Li4GeO4 in Cmcm, Sb on Ge's site, in the growth that favours it most by ML-r2SCAN with HSE06 band edges (remark: further charges may be stable) => formation energy with Fermi level in mid gap 0.83 eV
monoclinic AlICl₆ in No. 4, O substituting for Cl by ML-DFT-HSE06 (remark: further charges may be stable) => transition level above valence band (0/-1) 1.67 eV
trigonal Ba₂BeSb₂ in No. 147 by ML-r2SCAN+rVV10 => electron effective mass 0.65 m_e
monoclinic Cu₂ReCl₆ in No. 14 by ML-r2SCAN+rVV10 (remark: without LO-TO splitting) => highest zone-center phonon 358 cm-1
Rh in P63/mmc, dilute Ga solute by ML-DFT-r2SCAN => heat of solution from its element -1.21 eV
amorphous Sb77Sc23 oxide by ML-DFT-HSE06 (remark: a learned potential made the glass) => predicted gap with tail states 3.73 eV
crystalline Pd on an amorphous HfO₂ substrate by ML-DFT-r2SCAN (remark: a learned potential made the glass; this method failed a lab check) => effective work function 5.17 eV
amorphous Ti₂₅.₈Ga₉.₁O₆₅.₂ by ML-r2SCAN+rVV10 (remark: a learned potential made the glass) => formation energy -3.01 eV/atom
monoclinic Fr₂RbBiCl₆ in No. 14 by ML-DFT-HSE06 => predicted band gap 4.97 eV
GaAs₁₋ₓSbₓ (x = 0.75)–InₓAl₁₋ₓSb (x = 0.3125) heterointerface, pseudomorphic on GaSb(001) by ML-HSE06+SOC (remark: this method failed a lab check) => electron barrier from the first layer into the second 0.74 eV
NaGa2F9 in P321 by ML-DFT-HSE06 => predicted band gap 4.35 eV
PbHfₓGe₁₋ₓO₃ (x = 0.75)–BaₓCa₁₋ₓHfO₃ (x = 0.5) heterointerface, pseudomorphic on PrScO₃(001) by an ML model of a dielectric-dependent hybrid+SOC (remark: this method failed a lab check) => hole barrier from the first layer into the second 1.20 eV
orthorhombic CsAgHgSe₂(001) in No. 67 by ML-r2SCAN+rVV10 => ionization potential 3.89 eV
orthorhombic La₃YMg₂Te₈ in No. 69 by ML-r2SCAN, quasi-harmonic to first order => mean linear thermal expansion at 300 K by r2SCAN 10.7 10⁻⁶/K
largely disordered LaZn on an amorphous Al₂O₃ substrate by ML-DFT-r2SCAN (remark: a learned potential made the glass) => unrelaxed work of separation 3.25 J/m²
Ba8Ti3Nb4O24 in P3m1 by ML-DFT-HSE06 => predicted band gap 3.84 eV
Mg3Sr in P63/mmc by ML-DFT-r2SCAN => plasma frequency 4.28 eV
monoclinic InBi₃O₈ in No. 8 by ML-DFT-HSE06 => formation energy -0.95 eV/atom
Fe3Ga4Ge3 in Im-3m, (110) surface by ML-DFT-r2SCAN => work function 4.33 eV
orthorhombic La₂EuHo₂PbSe₄S₄ in No. 62 by ML-DFT-r2SCAN => bulk modulus 62 GPa
amorphous La₂₂.₃Al₈.₁Si₈.₁O₆₁.₆ by ML-DFT-r2SCAN (remark: a learned potential made the glass) => formation energy -3.46 eV/atom
tetragonal BaYCo₂O₅ in No. 123, Co–Y antisite pair, charge: 0 by ML-r2SCAN+U => energy to exchange two nearby atoms 2.43 eV
tetragonal Ag₄CdO₅ in No. 87 by ML-DFT-r2SCAN => bulk modulus 122 GPa
rhombohedral Sc₂Au₄SiSn in No. 166 by ML-DFT-r2SCAN => formation energy -0.53 eV/atom